These calculated values have been blurred a little, so none is exact

According to approximate HSE06, C on N's site next to Mg on Si's site in β-Si3N4 (remark: C_N–Mg_Si can rearrange into a lower defect) has a 0/-1 thermodynamic level (from VBM) of 1.8 eV.

At the approximate HSE06 level, nitrogen at an oxygen site paired with a missing oxygen atom in hexagonal La2O3 (remark: a level of N_O–v_O may be missing) shows a ε(+2/+1) above the valence band maximum of 1.7 eV.